formula & space group & method & static dielectric constant ε$_0$ \\
\hline
tetragonal AlGa$_2$P$_3$ & I$\bar{4}$m2, no. 119 & ML-r2SCANh & 10.2 \\
orthorhombic YGeO$_3$ & Pnma, no. 62 & ML-r2SCANh & 15.8 \\
orthorhombic Bi$_2$CoO$_7$S & Pbcm, no. 57 & ML-r2SCAN+U+rVV10 and HSE06 & 18.8 \\
tetragonal CaBa$_2$Si$_2$O$_7$ & P$\bar{4}$2$_1$m, no. 113 & ML-r2SCAN and HSE06 & 8.6 \\
Mg5Fe6Co4Ni5Se10O15 & C2/c & ML-r²SCAN & 17.6 \\
C2H14F2Fe2N2O10Se2 & P-1 & ML-r2SCAN+U+rVV10 and HSE06 & 6.24 \\
rhombohedral ZrBeDy$_2$O$_6$ & R3, no. 146 & ML-HSE & 18.2 \\
orthorhombic BaSrO$_2$ & Pnma, no. 62 & ML-r²SCAN & 20.1 \\